These calculated values have been blurred a little, so none is exact

Task: estimate the approximate DFT-r2SCAN result for Fe migration by the interstitial mechanism in Sc2O3 (Ia-3) (bixbyite, charge +3, unpaired electrons: 5).
Answer: migration barrier (in all three dimensions) 1.68 eV

Q: What does approximate DFT-r2SCAN give for V_N-mediated P_N diffusion in hexagonal aluminum nitride (AlN) (#186) (wurtzite, q=+1)?
A: The migration barrier (within the (0 0 1) plane) is 4.65 eV.

Q: What does approximate DFT-r2SCAN give for interstitial copper diffusion in tetragonal tin monoxide (SnO) (#129) (tetragonal, q=+1)?
A: The migration barrier (within the (0 0 1) plane) is 0.53 eV.

Task: estimate the approximate DFT-r2SCAN result for V_Ga-mediated Sc_Ga diffusion in cubic gallium arsenide (GaAs) (#216) (zinc-blende, q=-3).
Answer: migration barrier (in all three dimensions) 2.14 eV